Estimates, from a fitted model

Columns: ML-estimated elastic modulus [gigapascals]; ML-estimated melting point [K]; ML-estimated heat conductivity [W m⁻¹ K⁻¹]; ML-estimated bulk modulus [GPa]; ML-estimated volume per atom [Å³]
Er3Cr18Ge19Mo5C2: 220 1600 2.4 143 14.2
LaCr3 intermetallic: 90 1400 5.4 85 17.7
Ti0.39F0.61Si: 140 1300 5.5 98 14.3
Fe1.94Pt0.06Bi intermetallic: 90 1200 5.4 88 16.8
Ta0.21Fe0.79 intermetallic: 250 1800 16 188 12.8
Sm0.99Tb0.01 intermetallic: 49 1400 8 37.3 33
Ti4NbIn0.7C3.3N: 340 2500 17 215 11.6
Lu2Se3 (lutetium selenide): 74 2000 3.1 55 27
Pd0.55Ti1.45O4 (palladium titanium oxide) [#60]: 240 1700 5.5 190 10.5
Co2.91Sn1.09 intermetallic: 160 1300 23 165 13.1
LiCoTaS4: 71 1300 1.5 59 18.2
Ti3LiCa intermetallic: 60 1100 13 51 22
MoRu2W3: 310 2400 19 309 15.1